Calculated results with some random noise added

approximate HSE06 run on ferroelectric orthorhombic hafnia, N–Ta complex (NO–TaHf) finished: transition level ε(3+/2+) measured from the VBM = 1.64 eV